ML-r²SCAN predicts that amorphous aluminum strontium oxynitride (Sr/(Al+Sr) = 0.12, N/(N+O) = 0.18) (remark: a learned potential made the glass) has an estimated electronic band gap taking tail states into account of 3.18 eV. ML-r²SCAN predicts that the Pt2InSi2 (112) surface (P4/nmm, tetragonal) has a γ_surf of 0.93 J m⁻².